Compound  Space group  System  Functional  Remark  Result
HfVO$_{4}$F  C2/m  -  ML-r2SCAN+U  without LO-TO splitting  top zone-centre optical mode 1001 cm^-1
BaSbSeS$_{2}$  P2$_{1}$/c  -  ML-r²SCAN  -  shear modulus of elasticity 16.5 GPa
La$_{2}$As$_{4}$O$_{9}$  P-1  -  ML-HSE06  -  predicted E$_{gap}$ 4.64 eV
NaSr$_{4}$Y$_{8}$Mg$_{2}$Fe$_{3}$Ni$_{6}$  Pmmm  -  ML-r²SCAN  -  ħω_p 1.91 eV
TiB on top of Si(111)  -  -  ML-r2SCAN with HSE06 band edges  this method failed a lab check  Schottky barrier to the conduction band 0.39 eV
a-SiTaON (33.3 at.% Si, 5 at.% Ta, 27.2 at.% O and 34.6 at.% N)  -  -  ML-r2SCAN+rVV10  a learned potential made the glass  formation energy per atom -1.82 eV/atom
amorphous tantalum aluminum hafnium oxide (Al/(Ta+Al+Hf) = 0.37, Hf/(Ta+Al+Hf) = 0.24)  -  -  ML-r2SCAN with HSE06's shift  a learned potential made the glass; this method failed a lab check  predicted optical band gap E$_{g}$ from the Tauc plot 4.93 eV
Bi$_{2}$S$_{2}$Se in bilayer form  -  -  ML-r2SCAN+rVV10  this method failed a lab check  W$_{sep}$ 0.280 J/m²
Pb$_{3}$SrBi$_{2}$Te$_{6}$  Pm  -  ML-r2SCAN+rVV10  -  formation energy per atom -0.63 eV/atom
bilayer CuTe2I  -  -  ML-r2SCAN+rVV10  this method failed a lab check  W$_{sep}$ 0.301 J/m²
amorphous Si40Zn39Ca11Mo10 oxide  -  -  ML-r²SCAN  a learned potential made the glass  low-frequency dielectric constant 8.8
TlGeS$_{2}$  Pnma  N substituting for S  ML-HSE06  further charges may be stable  ε(+1/0) − E$_{v}$ 0.47 eV